Estimated by a model fitted to DFT

## monoclinic HfO2, Re_Hf-Cu_i complex
estimated HSE06 results
neutral binding energy: 1.18 eV

## α-Al2O3 (R-3c), Li_Al-O_i pair
surrogate HSE06 results
energy lowering upon pairing, Li_Al(-1) + O_i(+1) → Li_Al–O_i(0): 2.12 eV

## wurtzite GaN (P63mc), vacancy of Ga next to interstitial Be
ML-predicted HSE06 results
remark: shallow levels aren't counted
charge transition level (0/-1) below the conduction band minimum: 1.68 eV

## 3C-SiC (F-43m), first-neighbour pair formed by Ge at a site normally held by Si and F at an interstitial site
ML-predicted HSE06 results
defect-pair binding energy for Ge_Si(0) + F_i(+1) → Ge_Si–F_i(+1): -0.11 eV